Task: estimate the ML-r²SCAN result for orthorhombic NaNiPu$_{2}$S$_{4}$ (space group Cmcm).
Answer: ρ(300 K) 128 μΩ·cm

Q: What does ML-r²SCAN give for tetragonal Dy$_{4}$As$_{3}$Te (space group I4mm)?
A: The ρ(300 K) is 21.4 μΩ·cm.